* crystalline Ta3SbN4 on amorphous HfO2: ML-r²SCAN (remark: a learned potential made the glass; this method failed a lab check) effective work function of the metal on the dielectric 4.44 eV
* RbTmO2 (0001) with a HoMg (110) overlayer: ML-r2SCAN+rVV10 (remark: this method failed a lab check) ideal work of separation 0.24 J/m²
* bilayer Ta2NS2 in the 1T phase: ML-r2SCAN+rVV10 (remark: this method failed a lab check) W_sep 0.368 J/m²
* AgMg (110)/WSi2 (110): ML-r2SCAN+rVV10 (remark: this method failed a lab check) ideal work of separation 2.27 J/m²
* C15H12Sr2Si (Cc, No. 9): ML-r2SCAN+rVV10 m_e* 3.0 m₀
* film of PtSn2 on ZnO (000-1): ML-r2SCAN with HSE06 band edges (remark: this method failed a lab check) electron barrier height 0.44 eV
* Cu5O2(AsO4)2 (P-1, No. 2): ML-r²SCAN bulk elastic modulus 83 GPa
* (210)-oriented RbDyP2O7 surface (P2_1/c, No. 14): ML-r²SCAN (remark: 4f levels left out) E_vac − E_VBM 6.46 eV
* amorphous Be2La2O5 on monolayer WS2: ML-r2SCAN with hybrid band edges (remark: a learned potential made the glass; this method failed a lab check) conduction band offset (Be2La2O5 relative to WS2) 3.45 eV
* Tl3CdBrCl4 (C2/m), (100) surface: ML-r2SCAN+rVV10 E_vac − E_VBM 5.73 eV
* crystalline Ti3W–HfO2 interface: ML-r²SCAN (remark: a learned potential made the glass; this method failed a lab check) effective work function of the metal on the dielectric 3.65 eV
* crystalline Ru3Al on amorphous HfSiO4: ML-r²SCAN (remark: a learned potential made the glass; this method failed a lab check) effective work function of the metal on the dielectric 4.71 eV
* B24H38Si2 (P-1, No. 2): ML-r2SCAN+rVV10 predicted band-gap energy 4.40 eV
* Ba4Ni3Pt5O16 (P-6m2, No. 187): ML-r2SCAN+U bulk elastic modulus 113 GPa
* Sc11P10 (I4/mmm, No. 139): ML-r²SCAN predicted band-gap energy 0.00 eV
* CaAs2O6 (P-31m), (10-10) surface: ML-r2SCAN+U specific surface energy 1.17 J/m²